## BaGaSi₅O₂N₇ (Cmc2₁), neutral missing oxygen atom, O-rich
ML-DFT (r2SCAN) results
ΔE_f: 5.09 eV

## TiSe₂(0001)/PbZrO₃(100) interface
ML-r2SCAN+rVV10 results
remark: this method failed a lab check
work of separation (WoS): 0.32 J/m^2

## RbYSnGeS₅ (C2/c)
ML-r2SCAN+rVV10 results
modulus of elasticity in shear: 15.4 GPa

## ordered MnAs₀.₅P₀.₅ (P-6m2)
ML-DFT (r2SCAN) results
bare plasma frequency ω_pl: 3.97 eV

## La16Fe4SeS24O3 (F222), (120) surface, from the bulk band edges
ML-hybrid DFT (HSE06) results
ionization energy: 5.22 eV

## CaMgSn₂S₄ (R3m)
ML-r2SCAN+rVV10 results
hole effective mass m_p*: 0.43 m_e

## TaAl₃/diamond(111) Schottky junction
ML-r2SCAN with HSE06 band edges results
remark: this method failed a lab check
E_c − E_F at the interface: 4.37 eV

## BeTa on top of SiO₂
ML-DFT (r2SCAN) results
remark: a learned potential made the glass; this method failed a lab check
effective work function: 4.00 eV